Estimates from a network trained on simulations for materials that may not exist:

Sc12In6C4Se9S6 [R-3m] by ML-DFT-r2SCAN -> atomization energy per atom with SOC 5.00 eV per atom
BaTeO3 [P2_1/m] by ML-r²SCAN+rVV10 -> atomization energy per atom with SOC 4.70 eV per atom
GaPdSn [P6_3/mmc] by ML-DFT-r2SCAN -> atomization energy per atom with SOC 3.64 eV per atom
SrGa6Te3Br2N8 [Pc] by ML-r²SCAN+rVV10 -> atomization energy per atom with SOC 3.88 eV per atom
SnCaO3 [Pnma] by ML-r²SCAN+rVV10 -> atomization energy per atom with SOC 5.35 eV per atom
Zr2Sn6Te5Se2O [C2/m] by ML-r²SCAN+rVV10 -> atomization energy per atom with SOC 3.87 eV per atom
Sr2CaTe2 [P4/mbm] by ML-r²SCAN+rVV10 -> atomization energy per atom with SOC 3.68 eV per atom
Si3Rh2Pt [P4/mmm] by ML-DFT-r2SCAN -> atomization energy per atom with SOC 5.58 eV per atom
Na4CdO3 [Imm2] by ML-r²SCAN+rVV10 -> atomization energy per atom with SOC 3.14 eV per atom
HfCGa5 [C2/m] by ML-DFT-r2SCAN -> atomization energy per atom with SOC 4.14 eV per atom
La5Cu2Sn [I4/mcm] by ML-DFT-r2SCAN -> atomization energy per atom with SOC 4.09 eV per atom
Y2Pd3SnGe4 [P-4m2] by ML-DFT-r2SCAN -> atomization energy per atom with SOC 4.52 eV per atom
Al9Zn6Pt12Au11 [P4/nmm] by ML-DFT-r2SCAN -> atomization energy per atom with SOC 4.29 eV per atom
Ru3ZnSi2 [P-3m1] by ML-DFT-r2SCAN -> atomization energy per atom with SOC 5.36 eV per atom
Zr3W3B4 [Amm2] by ML-DFT-r2SCAN -> atomization energy per atom with SOC 7.01 eV per atom
Mo4Au5Ga [C2/m] by ML-DFT-r2SCAN -> atomization energy per atom with SOC 4.32 eV per atom
TiMoPd14W6Au4 [P4/nmm] by ML-DFT-r2SCAN -> atomization energy per atom with SOC 5.05 eV per atom
NbAg14Sb [P4/mmm] by ML-DFT-r2SCAN -> atomization energy per atom with SOC 3.06 eV per atom
Bi3Au4Zn4 [P-1] by ML-DFT-r2SCAN -> atomization energy per atom with SOC 2.39 eV per atom
Pb6In10S21 [C2/m] by ML-DFT-r2SCAN -> atomization energy per atom with SOC 3.24 eV per atom
Ba6PdCu [P-6] by ML-DFT-r2SCAN -> atomization energy per atom with SOC 2.71 eV per atom
Mn2PdPt9 [P4/mmm] by ML-DFT-r2SCAN -> atomization energy per atom with SOC 5.09 eV per atom
Ba2IrZn3Ga4 [P-4m2] by ML-DFT-r2SCAN -> atomization energy per atom with SOC 2.97 eV per atom
Ir6Rh2As [P-62m] by ML-DFT-r2SCAN -> atomization energy per atom with SOC 5.72 eV per atom